These calculated values have been blurred a little, so none is exact

{"formula": "monoclinic HfO₂", "sg": "P2₁/c", "case": "sulfur-scandium pair (S_O–Sc_Hf)", "xc": "approximate HSE06", "remark": "S_O–Sc_Hf(+5) may not be converged; the host may rearrange around S_O(+6); S_O(+6) may not be converged; a level of S_O–Sc_Hf may be missing", "complex binding energy for S_O⁺⁶ + Sc_Hf⁻¹ ⇌ (S_O-Sc_Hf)⁺⁵ (> 0 is attractive) [eV]": 2.1}